Surrogate-model predictions

formula & space group & system & functional & remark & result \\
\hline
litharge-type SnO & - & nearest-neighbour configuration of a single Y atom replacing Sn and Cl at a site normally held by O & ML-HSE06 & - & energy released by the reaction Cl_O(+1) + Y_Sn(+1) → Cl_O–Y_Sn(+2) -0.28 eV \\
MgO & Fm-3m & complex of In on the Mg sublattice and the V_Mg defect at nearest-neighbour separation & estimated HSE06 & - & energy released by the reaction In_Mg(+1) + v_Mg(-1) → In_Mg–v_Mg(0) 0.59 eV \\
α-quartz SiO2 & - & P(i)^+3 & ML-HSE06 & - & hopping barrier for long-range diffusion 0.99 eV \\
Al2O3 & C2/m & interstitial Se, q = +2, θ-phase & estimated r2SCAN & - & migration barrier 0.72 eV \\
4H-SiC & - & nearest-neighbor pair of interstitial H and substitutional Al on the C sublattice & ML-predicted HSE06 & - & stabilization energy of the pair in Al_C(0) + H_i(+1) → Al_C–H_i(+1) 1.11 eV \\
Si2N2O & Cmc21 & C_N–V_N complex in the +2 charge state, orthorhombic & ML-r2SCAN & - & rate-limiting migration barrier 3.99 eV \\
rhombohedral LaAlO3 & R-3c & Nb on the Al sublattice as a nearest neighbour of Mg on the Al sublattice & estimated HSE06 & shallow levels aren't counted & location of ε(+1/0) above the valence band edge 3.91 eV \\
In0.5Ga0.5As, with In and Ga in alternate (001) planes (the real alloy is mostly random) & - & H interstitial beside Mo replacing a Ga atom & surrogate HSE06 & - & binding energy, neutral complex from neutral partners 0.38 eV \\